Properties predicted by machine learning.

Sb$_2$Te$_3$ (C2/m), W$_{Sb}$; ML-r2SCAN+rVV10 with HSE06 band edges (remark: further charges may be stable); (+1/0) charge transition level above the VBM: 0.31 eV
Ba$_8$P$_5$I (I$\bar{4}$), at 300 K; ML-r2SCAN+rVV10; phonon thermal conductivity of the isotopically pure crystal: 1.12 W/(m·K)
Be$_2$ZnSe$_3$ (Cc), F$_{Se}$; an ML model of the study of a defect (r2SCAN, against HSE06's band edges, with one trapped carrier's self-interaction removed) (remark: further charges may be stable); energy of formation of the defect with the Fermi energy at the gap centre, in the growth limit that favours it: 2.05 eV
TiGeO$_4$ (I$\bar{4}$m2); ML-r²SCAN; total (electronic + ionic) dielectric constant: 19.3